ML-DFT-HSE06 gives monoclinic Zn(SH)2 in Cm a sub-bandgap reflectance of 0.099.